Machine-learning estimates, not calculations

* Na$_{2}$S(111)/hexagonal BN(0001) interface: surrogate r²SCAN+rVV10 work of separation W$_{sep}$ 0.26 J m⁻²
* Cu(110)/SrF$_{2}$(111) interface: surrogate r²SCAN+rVV10 (remark: this method failed a lab check: work of separation) work of separation W$_{sep}$ 0.65 J m⁻²
* NdHg(111)/CuGaS$_{2}$(103) interface: surrogate r²SCAN+rVV10 (remark: this method failed a lab check: work of separation) work of separation W$_{sep}$ 2.25 J m⁻²
* MoO$_{3}$(100)/LaCuOSe(100) interface: surrogate r²SCAN+rVV10 work of separation W$_{sep}$ 0.65 J m⁻²
* Al$_{3}$Sc(111)/rock salt-type VC(001) stack: surrogate r²SCAN+rVV10 (remark: this method has passed no lab check, and failed one on pairs that react) work of separation W$_{sep}$ 2.25 J m⁻²
* YB$_{4}$(110)/Pt(110) interface: surrogate r²SCAN+rVV10 work of separation W$_{sep}$ 5.15 J m⁻²
* P63/m Nb3Se4(10-10) on Fm-3m NaI(100): surrogate r²SCAN+rVV10 (remark: this method failed a lab check: work of separation) work of separation W$_{sep}$ 0.53 J m⁻²
* Fm-3m Rh(111) on Pnma CaH2(100): surrogate r²SCAN+rVV10 (remark: this method failed a lab check: work of separation) work of separation W$_{sep}$ 2.48 J m⁻²
* K(111)/Bi$_{2}$Ru$_{2}$O$_{7}$(111) interface: surrogate r²SCAN+rVV10 work of separation W$_{sep}$ 1.79 J m⁻²
* Im-3m Nb(110) on P-31m CdAs2O6(10-11): surrogate r²SCAN+rVV10 (remark: this method failed a lab check: work of separation) work of separation W$_{sep}$ 3.8 J m⁻²
* Nb$_{4}$O$_{5}$(201)/V$_{3}$Ge(111) interface: surrogate r²SCAN+rVV10 work of separation W$_{sep}$ 3.08 J m⁻²
* CaAg(001)/Y$_{2}$BiO$_{2}$(101) interface: surrogate r²SCAN+rVV10 work of separation W$_{sep}$ 1.4 J m⁻²
* Pd$_{4}$Se(100)/PdSi(011) interface: surrogate r²SCAN+rVV10 work of separation W$_{sep}$ 3.75 J m⁻²
* MgAu(110)/LaP(100) interface: surrogate r²SCAN+rVV10 (remark: this method failed a lab check: work of separation) work of separation W$_{sep}$ 1.15 J m⁻²
* NbGa$_{3}$(001)/Rb$_{2}$PtC$_{2}$(10-10) interface: surrogate r²SCAN+rVV10 (remark: this method failed a lab check: work of separation) work of separation W$_{sep}$ 0.45 J m⁻²
* RhTe(10-11)/YGe(001) interface: surrogate r²SCAN+rVV10 work of separation W$_{sep}$ 1.87 J m⁻²
* RbHoO$_{2}$(10-11)/SiO$_{2}$(100) [P4$_{1}$2$_{1}$2] interface: surrogate r²SCAN+rVV10 work of separation W$_{sep}$ 1.85 J m⁻²
* Rb$_{2}$O(111)/CaAgP(10-10) interface: surrogate r²SCAN+rVV10 work of separation W$_{sep}$ 1.08 J m⁻²
* Fd-3m LuRh2(110) on Fd-3m YIr2(110): surrogate r²SCAN+rVV10 work of separation W$_{sep}$ 5 J m⁻²
* Ru(10-11)/CuAu(101) interface: surrogate r²SCAN+rVV10 work of separation W$_{sep}$ 3.91 J m⁻²
* In(101)/Sc$_{5}$Si$_{3}$(0001) interface: surrogate r²SCAN+rVV10 work of separation W$_{sep}$ 2.14 J m⁻²
* Ge$_{3}$N$_{4}$(10-10)/VFeSb(110) interface: surrogate r²SCAN+rVV10 work of separation W$_{sep}$ 2.3 J m⁻²
* AgCu$_{2}$PS$_{4}$(010)/CsICl$_{2}$(01-12) interface: surrogate r²SCAN+rVV10 work of separation W$_{sep}$ 0.29 J m⁻²
* RbTmS$_{2}$(10-14)/Th$_{2}$N$_{2}$Te(103) interface: surrogate r²SCAN+rVV10 work of separation W$_{sep}$ 1.16 J m⁻²
* ZrS$_{2}$(0001)/Ca$_{4}$P$_{2}$O(001) interface: surrogate r²SCAN+rVV10 work of separation W$_{sep}$ 0.6 J m⁻²
* LiPd(0001)/MgTiO$_{3}$(0001) interface: surrogate r²SCAN+rVV10 (remark: this method failed a lab check: work of separation) work of separation W$_{sep}$ 2.23 J m⁻²
* Tm(10-11)/YSb(100) interface: surrogate r²SCAN+rVV10 work of separation W$_{sep}$ 1.76 J m⁻²
* Pt$_{2}$Ge(10-10)/Co$_{2}$Si(100) interface: surrogate r²SCAN+rVV10 work of separation W$_{sep}$ 4.44 J m⁻²
* ThRh$_{3}$(111)/Mg$_{2}$Ge(111) interface: surrogate r²SCAN+rVV10 (remark: this method failed a lab check: work of separation) work of separation W$_{sep}$ 2.17 J m⁻²
* PtS$_{2}$(0001)/SiC(110) [F-43m] interface: surrogate r²SCAN+rVV10 work of separation W$_{sep}$ 0.62 J m⁻²
* NiAs(10-10)/Te(10-10) interface: surrogate r²SCAN+rVV10 (remark: this method failed a lab check: work of separation) work of separation W$_{sep}$ 0.46 J m⁻²
* F-43m LiZnN(110) on F-43m YPtSb(110): surrogate r²SCAN+rVV10 work of separation W$_{sep}$ 1.58 J m⁻²